Please note that all values here are machine-learned estimates of the indicated method's results, not actual calculations or measurements. Some random noise has been added.

Applied to the vacancy-dopant cluster BiTe3V in Si (Fd-3m), estimated HSE06 gives the total binding energy (fully separated minus clustered, neutral charge states throughout) as about 10.0 eV.
Estimated pair stabilization energy (energy saved by combining two neutral defects into a neutral complex) for a single H interstitial adjacent to the Sr-on-Ge substitution in Ge (estimated HSE06): 2.3 eV.
The binding energy (separated minus paired, all defects neutral) that estimated HSE06 assigns to Pd at a site normally held by Ge as a nearest neighbour of a single Ge vacancy in SiGe (F-43m) is 1.9 eV.
For the complex binding energy (sum of the two neutral formation energies minus that of the neutral pair) of the nearest-neighbour configuration of Ag occupying one Si site and an extra Cu atom between lattice sites in silicon, estimated HSE06 yields 1.4 eV.
The predicted binding energy (neutral pair relative to its separate neutral parts, positive if bound) for S on a host lattice site immediately neighbouring the Li_i defect in silicon, using estimated HSE06, is 0.4 eV.
For the pair binding strength (energy by which the neutral pair lies below its separate neutral constituents) for Li on a host lattice site and Co on a host lattice site in adjacent positions in the germanium lattice, the estimated HSE06 value is about 1.0 eV.
System: a single S interstitial adjacent to substitutional Bi on the Ge site in SiGe (F-43m); functional: estimated HSE06; neutral-pair binding energy: about 0.8 eV.
For a system consisting of one Hf atom in place of a host Si atom immediately neighbouring substitutional O in Si (Fd-3m), the estimated HSE06 pair binding energy (energy of the isolated neutral defects minus that of the neutral pair) is 3.0 eV.
